# Values estimated by a neural network

With ML-r2SCAN+rVV10 with HSE06 band edges, we obtain for cubic TiRu(110) on top of monoclinic SrBi2O4(100) (remark: this method failed a lab check) an electron barrier of 0.27 eV.

Calculations on fcc Pd(110) on top of tetragonal SrTiN2(001) with ML-r2SCAN+rVV10 with HSE06 band edges (remark: this method failed a lab check) yield an electron barrier of 0.66 eV.

Calculations on fcc Rh(100) on top of orthorhombic Na2S5(011), lattice match 3 with ML-r2SCAN+rVV10 with HSE06 band edges (remark: this method failed a lab check) yield an electron barrier of 1.94 eV.

With ML-r2SCAN+rVV10 with HSE06 band edges, we obtain for orthorhombic Hf3AlN(021) on top of InSe(0001) (P63/mmc) (remark: this method failed a lab check) an electron barrier of 0.68 eV.

With ML-r2SCAN+rVV10 with HSE06 band edges, we obtain for tetragonal Ni3P(110) on top of hexagonal BaAgP(10-10) (remark: this method failed a lab check) an electron barrier of 0.70 eV.

With ML-r2SCAN+rVV10 with HSE06 band edges, we obtain for hexagonal C(0001) on top of cubic CdTe(100) (remark: this method failed a lab check) an electron barrier of 0.63 eV.

Calculations on Pm-3m Ni3Si(110) on F-43m ZnSe(110) with ML-r2SCAN+rVV10 with HSE06 band edges (remark: this method failed a lab check) yield an electron barrier of 0.92 eV.

With ML-r2SCAN+rVV10 with HSE06 band edges, we obtain for tetragonal Y2BiO2(101) on top of cubic Gd2O3(110) (remark: this method failed a lab check; 4f levels left out) an electron barrier of 1.68 eV.

Calculations on hexagonal NbN(10-10) on top of trigonal Se(10-10) with ML-r2SCAN+rVV10 with HSE06 band edges (remark: this method failed a lab check) yield an electron barrier of 1.16 eV.

Calculations on orthorhombic YGe3(010) on top of cubic GeTe(100) with ML-r2SCAN+rVV10 with HSE06 band edges (remark: this method failed a lab check) yield an electron barrier of 0.20 eV.

With ML-r2SCAN+rVV10 with HSE06 band edges, we obtain for orthorhombic CaAg(001) on top of cubic ZnAl2O4(110), lattice match 4 (remark: this method failed a lab check) an electron barrier of 1.98 eV.

With ML-r2SCAN+rVV10 with HSE06 band edges, we obtain for C40 TaGe2(10-10) on top of tetragonal Ba2SnO4(001) (remark: this method failed a lab check) an electron barrier of 0.53 eV.

Calculations on hcp Os(10-10) on top of orthorhombic Rh2S3(100) with ML-r2SCAN+rVV10 with HSE06 band edges (remark: this method failed a lab check) yield an electron barrier of 0.40 eV.

With ML-r2SCAN+rVV10 with HSE06 band edges, we obtain for Cmcm HfSi2(001) on Pnna GeAsSe(001) (remark: this method failed a lab check) an electron barrier of 0.89 eV.

Calculations on I4/mmm SrGa4(112) on Fd-3m C(100) with ML-r2SCAN+rVV10 with HSE06 band edges (remark: this method failed a lab check) yield an electron barrier of 4.43 eV.

With ML-r2SCAN+rVV10 with HSE06 band edges, we obtain for P4/mmm CoPt(100) on P-3m1 La2O3(0001) (remark: this method failed a lab check) an electron barrier of 2.08 eV.

Calculations on delafossite PtCoO2(0001) on top of cuprite Cu2O(110) with ML-r2SCAN+rVV10 with HSE06 band edges (remark: this method failed a lab check) yield an electron barrier of 0.80 eV.

Calculations on tetragonal VNi3(001) on top of tetragonal Bi2O2Se(101), lattice match 2 with ML-r2SCAN+rVV10 with HSE06 band edges (remark: this method failed a lab check) yield an electron barrier of -0.72 eV.

With ML-r2SCAN+rVV10 with HSE06 band edges, we obtain for cubic Ir(111) on top of layered antiperovskite Na4OI2(001) (remark: this method failed a lab check) an electron barrier of 2.00 eV.

Calculations on tetragonal Ni3P(110) on top of rhombohedral InF3(01-12) with ML-r2SCAN+rVV10 with HSE06 band edges (remark: this method failed a lab check) yield an electron barrier of 1.21 eV.

With ML-r2SCAN+rVV10 with HSE06 band edges, we obtain for tetragonal Ta2B(001) on top of monoclinic LuNbO4(110) (remark: this method failed a lab check) an electron barrier of 0.88 eV.

With ML-r2SCAN+rVV10 with HSE06 band edges, we obtain for orthorhombic IrSi(101) on top of tetragonal CaHI(001) (remark: this method failed a lab check) an electron barrier of 1.74 eV.

With ML-r2SCAN+rVV10 with HSE06 band edges, we obtain for Pm-3n V3Sb(111) on Fm-3m CaF2(111) (remark: this method failed a lab check) an electron barrier of 2.38 eV.

With ML-r2SCAN+rVV10 with HSE06 band edges, we obtain for hexagonal Hf(0001) on top of rhombohedral GaF3(10-11), lattice match 2 (remark: this method failed a lab check) an electron barrier of 0.77 eV.